Estimates from a network trained on simulations (not first-principles results)

Re3Ru on amorphous Al2O3 with 2 O/nm² between them; ML-r2SCAN meta-GGA (remark: a learned potential made the glass); unrelaxed interfacial separation energy per unit area 1.85 J m⁻²
interface between crystalline HfTiN2 and a-Al2O3; ML-r2SCAN meta-GGA (remark: a learned potential made the glass); unrelaxed interfacial separation energy per unit area 1.70 J m⁻²
interface between IrSn and a-ZrO2; ML-r2SCAN meta-GGA (remark: a learned potential made the glass); unrelaxed interfacial separation energy per unit area 0.60 J m⁻²
interface between Ag3Pt and a-Al2O3; ML-r2SCAN meta-GGA (remark: a learned potential made the glass); unrelaxed interfacial separation energy per unit area 0.70 J m⁻²
interface between Ti3Ir and a-Al2O3; ML-r2SCAN meta-GGA (remark: a learned potential made the glass); unrelaxed interfacial separation energy per unit area 3.50 J m⁻²
NbAl on amorphous SiO2; ML-r2SCAN meta-GGA (remark: a learned potential made the glass); unrelaxed interfacial separation energy per unit area 1.01 J m⁻²
interface between Nb3Pb and a-ZrO2; ML-r2SCAN meta-GGA (remark: a learned potential made the glass); unrelaxed interfacial separation energy per unit area 1.16 J m⁻²
interface between AlZr and a-Al2O3; ML-r2SCAN meta-GGA (remark: a learned potential made the glass); unrelaxed interfacial separation energy per unit area 2.05 J m⁻²